Surrogate-model predictions

At the ML-predicted DFT-HSE06 level, a pair made of a vacancy on the In sublattice and a vanadium interstitial defect in bixbyite indium(III) oxide (Ia-3, cubic) shows a binding energy (energy cost of separating the pair) for V(In)^{0} + vanadium(i)^{2+} ⇌ (V(In)–vanadium(i))^{2+} of 3.42 eV.
According to surrogate HSE06, the Lu-on-Ga substitution and substitutional F on the O site on neighbouring sites in β-Ga2O3 has a charge-neutral pair binding energy of 0.11 eV.
At the estimated HSE06 level, the +3 state of interstitial Au atoms in Al2O3 (C2/m) (θ-phase) shows a hopping barrier for long-range diffusion of 1.27 eV.
According to ML-r2SCAN, interstitial I atoms [+3] in TiO2 (P42/mnm) (rutile) has a migration barrier of 1.44 eV.
According to ML-estimated r2SCAN, interstitial Mg atoms in charge state +2 in ZnTe (zinc-blende) has a migration enthalpy of 0.72 eV.
At the ML-predicted HSE06 level, Ti on the Mo site beside a B_Mo substitution in bulk 2H-MoS2 (remark: shallow levels aren't counted) shows a transition level below conduction band (0/-1) of 1.28 eV.
At the estimated HSE06 level, the Al_W-P_W pair in tungstenite (WS2) (P63/mmc) shows a binding energy for all-neutral constituents of 0.25 eV.
At the ML-predicted HSE06 level, the first-neighbour pair formed by the W-on-Hf substitution and an extra K atom between lattice sites in monoclinic HfO2 shows a binding energy for W_Hf(-1) + K_i(-1) → W_Hf–K_i(-2) of 1.29 eV.
According to ML-estimated r2SCAN, vacancy-mediated Fe diffusion in GaN (P63mc) (wurtzite, on Ga's site, paired with a vacancy of Ga, charge -2) has a migration barrier of 2.24 eV.
At the ML-HSE06 level, the Ge_C-Li_i complex in diamond shows a binding energy with pair and constituents neutral of 0.67 eV.
According to surrogate HSE06, N on O's site next to interstitial vanadium (V, which isn't a vacancy) in cubic Y2O3 (Ia-3) (remark: shallow levels aren't counted) has a (+3/+2) CTL below the CBM of 4.49 eV.
At the ML-predicted r2SCAN level, substitutional Cu on the B sublattice diffusing with a B vacancy carrying total charge -5 in BN (zinc-blende) shows a migration barrier of 2.89 eV.